Surrogate-model predictions

ZnTe (space group F-43m), diffusing Ta interstitials in the 0 charge state, zinc-blende by surrogate r2SCAN -> activation energy for migration 1.32 eV
SiC, substitutional Ru on the Si sublattice diffusing with a Si vacancy, q = +2, 4H by ML-estimated HSE06 -> activation energy for migration 5.96 eV